A fitted model's guesses for possibly hypothetical materials (not simulated directly):

ML-DFT (r2SCAN) predicts that TbThNb2In2Ru2 [Fm-3m] has a rms Fermi velocity of 3.03 ×10⁵ m/s.
ML-DFT (r2SCAN) gives SmNi2Ge2 [I4/mmm] a rms Fermi velocity of 4.90 ×10⁵ m/s.